Surrogate-model predictions

Crystal; Functional; Remark; Work of separation [J/m²]
Fd-3m YNi2 (100) on a Fm-3m K2SnCl6 (100) substrate; estimated r²SCAN+rVV10; this method failed a lab check: work of separation; 2.06
R-3m PdCoO2 (0001) on a P42/mnm TaO2 (100) substrate; estimated r²SCAN+rVV10; -; 2.92
Fm-3m ThN(111) on R-3 CaSnO3(0001); estimated r²SCAN+rVV10; this method failed a lab check: work of separation; 3.68
P63/mmc Hf (0001) on a Pa-3 PdSb2 (111) substrate; estimated r²SCAN+rVV10; -; 3.18
Fm-3m Ir(100) on R-3m CuRhO2(10-11); estimated r²SCAN+rVV10; this method failed a lab check: work of separation; 3.05
Pm-3m HoMg(100) on Fd-3m LaRh2(100); estimated r²SCAN+rVV10; -; 3.31
Pnma CsPbBr3 (010) on a P63/mmc LaSeF (10-10) substrate; estimated r²SCAN+rVV10; -; 0.47
I4/mmm In (001) on a R-3m PtCoO2 (0001) substrate; estimated r²SCAN+rVV10; -; 4.2